Surrogate-model predictions for materials that may not exist

a-Si0.62La0.25Y0.13O1.81 by an ML model of a learned potential => density 3.76 g/cm³
a-Si0.48Ta0.38Sc0.14O2.12 by an ML model of a learned potential => density 4.32 g/cm³
amorphous silicon tantalum oxynitride (Ta/(Si+Ta) = 0.1, N/(N+O) = 0.23) by an ML model of a learned potential => density 3.03 g/cm³
amorphous La41Si36Al23 oxide by an ML model of a learned potential => density 4.30 g/cm³
a-Ge0.07As0.14Sb0.22Te0.41Se0.16 by an ML model of a learned potential => density 5.44 g/cm³
amorphous Sb oxynitride with 5% N by an ML model of a learned potential => density 4.68 g/cm³
amorphous Sc78Si13Ta9 oxide by an ML model of a learned potential => density 4.18 g/cm³
amorphous Al67Si29La4 oxynitride with 37% N by an ML model of a learned potential => density 3.13 g/cm³
amorphous silicon scandium oxynitride (Sc/(Si+Sc) = 0.02, N/(N+O) = 0.23) by an ML model of a learned potential => density 2.48 g/cm³
a-Si0.73Mg0.27O1.73 by an ML model of a learned potential => density 2.36 g/cm³
a-La0.34Ta0.3Ge0.24Al0.12O1.92 by an ML model of a learned potential => density 5.87 g/cm³
amorphous As17Ge12Ti11Se60 by an ML model of a learned potential => density 4.14 g/cm³